Machine-learning estimates, not calculations

{"compound": "tetragonal NbPd₃ (112) on cubic PdCu₃ (110)", "method": "ML-estimated r²SCAN+rVV10", "work of separation W_sep [J/m^2]": 3.4}
{"compound": "orthorhombic PbZrO₃ (001) on cubic AlAs (110)", "method": "ML-estimated r²SCAN+rVV10", "work of separation W_sep [J/m^2]": 1.3}
{"compound": "Ti(0001) on Nb2C(0001) (anti-CdI2 structure)", "method": "ML-estimated r²SCAN+rVV10", "remark": "this method has passed no lab check, and failed one on pairs that react", "work of separation W_sep [J/m^2]": 4.8}
{"compound": "cubic Fe (111) on monoclinic Zn₃Mo₂O₉ (001)", "method": "ML-estimated r²SCAN+rVV10", "remark": "this method failed a lab check: work of separation", "work of separation W_sep [J/m^2]": 1.9}
{"compound": "cubic LuNiSb (100) on sodalite-type Ca₄Al₆O₁₃ (100)", "method": "ML-estimated r²SCAN+rVV10", "work of separation W_sep [J/m^2]": 1.5}
{"compound": "cubic LaH₂ (110) on tetragonal Ti₅Se₄ (110)", "method": "ML-estimated r²SCAN+rVV10", "work of separation W_sep [J/m^2]": 1}
{"compound": "cubic CoSi (100) on tetragonal CoGa₃ (100)", "method": "ML-estimated r²SCAN+rVV10", "work of separation W_sep [J/m^2]": 2.8}
{"compound": "bcc Mo (100) on cubic LaZn (110)", "method": "ML-estimated r²SCAN+rVV10", "work of separation W_sep [J/m^2]": 3.4}
{"compound": "bcc Na (100) on hexagonal CdSe (101̄0)", "method": "ML-estimated r²SCAN+rVV10", "remark": "this method failed a lab check: work of separation", "work of separation W_sep [J/m^2]": 0.9}
{"compound": "orthorhombic Ba₂ZnBi₂ (110) on InSe (0001) (P6₃/mmc)", "method": "ML-estimated r²SCAN+rVV10", "work of separation W_sep [J/m^2]": 0.4}
{"compound": "hexagonal MgB₂ (101̄0) on CaFe2O4-type SrY₂O₄ (001)", "method": "ML-estimated r²SCAN+rVV10", "remark": "this method failed a lab check: work of separation", "work of separation W_sep [J/m^2]": 2}
{"compound": "P63/mmc Pt2B(0001) on Pnma TiSi(110)", "method": "ML-estimated r²SCAN+rVV10", "work of separation W_sep [J/m^2]": 3.5}
{"compound": "fcc Cu (111) on orthorhombic V₃B₄ (110)", "method": "ML-estimated r²SCAN+rVV10", "work of separation W_sep [J/m^2]": 3.8}
{"compound": "trirutile Bi₂MgO₆ (100) on monoclinic ScNbO₄ (010)", "method": "ML-estimated r²SCAN+rVV10", "work of separation W_sep [J/m^2]": 1}
{"compound": "Im-3m Li(100) on I4/mcm Mo5Ge3(100)", "method": "ML-estimated r²SCAN+rVV10", "work of separation W_sep [J/m^2]": 2.1}
{"compound": "AuCu3-type TmIn₃ (110) on cubic ZrC (100)", "method": "ML-estimated r²SCAN+rVV10", "work of separation W_sep [J/m^2]": 1.9}